Values estimated by a neural network for possibly hypothetical materials (not calculations).

Calculations on trigonal Y2ScW2(01-13) surface [P-3m1] with ML-r2SCAN+D4 yield a surface energy of 1.4 J/m2.
Calculations on trigonal Pd3Au2Bi(11-22) surface [P-3m1] with ML-DFT (r2SCAN) yield a surface energy of 1.0 J/m2.